Estimates, from a fitted model

For each compound: ML-estimated band gap [eV]; ML-estimated melting point [K]
Ga0.75Al0.25Te: 1.74 1081
Al0.45Cd0.55Sb0.59Te0.41: 1.61 1149
Cd1.45In0.275Pr0.825Sn0.45O4: 3.08 1712
Ca0.4Ba0.6ZnSO: 3.80 1507
Rb2PtSe8: 1.50 821
Mg0.25Hg0.75Sc2Te4: 0.53 1311
Dy3Al0.5SiS6.3Se0.7: 2.49 1547
CsLaZnSe3: 2.82 1405
Ni0.1W0.9S2: 1.54 1522
Be3P2 (beryllium phosphide): 1.56 1981
Cs2SnI4.14Br1.86: 1.46 716
Al0.3Dy3Ga0.7O6 [Cmc2_1]: 5.42 2253
NaTa2PS10: 1.95 984
AgBi3S4.75O0.25: 0.85 979
Sr3Sn(BiSe4)2: 0.82 1208
AgIn0.99Sn0.01O2: 2.61 1659
In1.57Ag0.43Se2.6: 1.18 1196
Ce0.8Nd1.2HfS5: 1.22 1928
CsDy2Ag2.94Cu0.06Te5: 1.23 1247
Zr0.75Ti0.25Se2: 0.47 1457
Ag2BeGeS4: 2.89 1171
In0.9Ga0.1As: 0.48 1143
ClO3: 6.58 220
Sr2VP3O11: 2.83 1519
BaK2GeSe4: 2.77 1213
Hg7.5As4Br0.8Cl5.2: 1.84 608
Tl3SbSe3 [R3m]: 1.27 630
MgSb2Pb3O9: 3.30 1386
Cs6AlSe4Br25: 2.24 628
Bi3YTeO9: 2.67 1407
Fe2Mo2TiI4O21: 2.17 952
Ag2.05Pd0.98Sb0.2475Sn0.7425B4: 1.13 1309